## In(101) on RuO2(101) (rutile structure)
ML-r2SCAN+rVV10 results
remark: this method failed a lab check
interfacial cleavage energy: 1.65 J m⁻²

## MnCdO<sub>2</sub> (P-4m2), O vacancy (V<sub>O</sub>) diffusion, ion charge: -2, path: the easiest
ML-r2SCAN+rVV10 on a learned potential's paths results
E<sub>m</sub>: 1.07 eV